Surrogate-model predictions

Formula & Theory & Remark & Work of separation [J/m²] \\
\hline
Ta(110) on a Rb2PtCl6(111) substrate & estimated r²SCAN+rVV10 & this method failed a lab check: work of separation & 1.63 \\
Fm-3m LiBr(100) on R-3m NaN3(01-12) & estimated r²SCAN+rVV10 & - & 0.28 \\
Al(111) on a Ti3AlN(100) substrate & estimated r²SCAN+rVV10 & - & 2.5 \\
I41/amd WB(112) on P63/mmc Pm(0001) & estimated r²SCAN+rVV10 & - & 3.46 \\
F-43m BeTe(110) on F-43m LiAlSi(100) & estimated r²SCAN+rVV10 & - & 0.91 \\
Cmcm Pd3Te2(021) on Fm-3m CdF2(111) & estimated r²SCAN+rVV10 & this method failed a lab check: work of separation & 0.59 \\
Fm-3m Au(100) on Pnma Ba3GeO(010) & estimated r²SCAN+rVV10 & this method failed a lab check: work of separation & 1.22 \\
ScAl3(110) on a TlF(100) substrate & estimated r²SCAN+rVV10 & this method failed a lab check: work of separation & 0.73 \\
HfSi(210) on a TiS3(001) substrate & estimated r²SCAN+rVV10 & this method failed a lab check: work of separation & 1.22 \\
RbAu(100) on a Li2Se(110) substrate & estimated r²SCAN+rVV10 & - & 0.6 \\
Ti4O5(101) on a CsN3(100) substrate & estimated r²SCAN+rVV10 & this method failed a lab check: work of separation & 1.2 \\
Mo3Ga(100) on a SiO2(100) [I-42d] substrate & estimated r²SCAN+rVV10 & this method failed a lab check: work of separation & 2.35 \\
P-3m1 CaMg2As2(10-11) on P42/mnm GeO2(101) & estimated r²SCAN+rVV10 & - & 1.02 \\
Rh(100) on a Zn(0001) substrate & estimated r²SCAN+rVV10 & - & 4.05 \\
Fm-3m Ag(110) on Pm-3m HfIr3(111) & estimated r²SCAN+rVV10 & - & 2.73 \\
Lu2Ti2O7(110) on a Rb2PbCl6(110) substrate & estimated r²SCAN+rVV10 & - & 0.51 \\
YH2(111) on a RhSi(111) substrate & estimated r²SCAN+rVV10 & - & 3.2 \\
Pnnm PtGe2(110) on R3m NiS(11-20) & estimated r²SCAN+rVV10 & - & 1.23 \\
Zr5Si3(10-10) on a NbGa3(112) substrate & estimated r²SCAN+rVV10 & - & 3.5 \\
LuVO4(110) on a ZrSiO4(110) substrate & estimated r²SCAN+rVV10 & - & 1.65 \\
Pnma LaBO3(011) on I41/amd LuPO4(110) & estimated r²SCAN+rVV10 & - & 0.82 \\
ZnAs2(100) on a ZnSb(100) substrate & estimated r²SCAN+rVV10 & - & 0.7 \\
NdRhO3(100) on a CdF2(110) substrate & estimated r²SCAN+rVV10 & - & 1.62 \\
NbB(001) on a Ba3P2O8(0001) substrate & estimated r²SCAN+rVV10 & this method failed a lab check: work of separation & 0.75 \\